crystal; space group; system; functional; remark; result
KNbO3/SrHfO3 on KTaO3(001); -; -; an ML model of a dielectric-dependent hybrid with spin–orbit coupling; this method failed a lab check; electron barrier from the first layer into the second 3.05 eV
MgO–Al2O3–GeO2 glass (66.3 mol% MgO, 22.7 mol% Al2O3, 11 mol% GeO2); -; -; ML-r2SCAN; a learned potential made the glass; formation energy -2.86 eV/atom
orthorhombic ZrMn2InNi; Cmmm; -; ML-r2SCAN; -; bulk modulus 99 GPa
trigonal La3Y7IrPd4; P3; -; ML-r2SCAN; -; predicted band gap 0.00 eV
Pnma SrCaSi(001) on P42/mnm SnO2(100); -; -; ML-r²SCAN+rVV10 with HSE06 band edges; -; valence offset (film less substrate) 3.40 eV
rhombohedral Sr3P2O8(0001) with a cubic cadmium telluride (111)A overlayer; -; -; ML-r²SCAN+rVV10 with HSE06 band edges; -; valence offset (film less substrate) 2.12 eV
triclinic C13H20TiNO2; P-1; -; ML-r²SCAN+rVV10; -; electron effective mass 15.8 electron masses
orthorhombic Ba2MgAsP; Cmc21; -; ML-HSE06; -; electronic permittivity 7.54
monoclinic BaGa2O4; P21/m; Sn substituting for Ga, in the growth that favours it most; ML-r²SCAN with HSE06 band edges; further charges may be stable; formation energy with Fermi level in mid gap -0.14 eV
Pm-3m PbTiO3(100) on P4/nmm LaCuOSe(102); -; -; ML-r²SCAN+rVV10 with HSE06 band edges; -; valence offset (film less substrate) -1.70 eV
β-Al0.75Ga1.25O3/β-Al1.25In0.5Ga0.25O3 on β-Al0.75In0.5Ga0.75O3(001); -; -; an ML model of a dielectric-dependent hybrid with spin–orbit coupling; this method failed a lab check; hole barrier from the first layer into the second 0.15 eV
P6/mmm NbB2(10-11) on Pnma SrTa2O6(100); -; -; ML-r²SCAN+rVV10 with HSE06 band edges; this method failed a lab check; electron barrier 0.35 eV
bcc Al; -; dilute-limit B incorporation; ML-r2SCAN; -; heat of solution from its element 0.90 eV
monoclinic ZnPtGe2O6; C2/c; neutral O monovacancy, O-rich; ML-r²SCAN+U; -; formation energy 2.86 eV
tin(100) on hafnium silicate (101); -; -; ML-r²SCAN+rVV10 with HSE06 band edges; -; electron barrier 3.53 eV
Se55Sb20Te18As7 glass; -; -; ML-r²SCAN with HSE06's shift; "a learned potential made the glass; this method failed a lab check"; predicted Tauc gap 1.00 eV
orthorhombic BeSCo6; Amm2; -; ML-r2SCAN; -; predicted band gap 0.00 eV
monoclinic TlSrInO4; P21/m; (010) face, from the bulk band edges; ML-HSE06; -; ionization energy 6.83 eV
monoclinic La3Sm4FeO12; Pc; -; ML-r2SCAN; 4f levels left out; predicted band gap 2.08 eV
tetragonal NaC6; P-4m2; -; ML-r2SCAN; -; formation energy 0.09 eV per atom
monoclinic Lu2Ti4O11; C2/c; N substituting for O; ML-HSE06; further charges may be stable; transition level above valence band (+1/0) 1.81 eV
In2O3/Ga2O3-doped ZnO glass (5.3 mol% In2O3 and 1.6 mol% Ga2O3); -; -; ML-r2SCAN; a learned potential made the glass; static dielectric constant 12.6
Sc0.9Si0.1O1.13N0.28/gallium nitride interface; -; -; ML-r²SCAN with hybrid band edges; "a learned potential made the glass; this method failed a lab check"; electron barrier 1.56 eV
Al0.63Zr0.17Y0.13La0.07O0.7N0.59 glass; -; -; ML-r²SCAN with HSE06's shift; "a learned potential made the glass; this method failed a lab check"; predicted Tauc gap 3.81 eV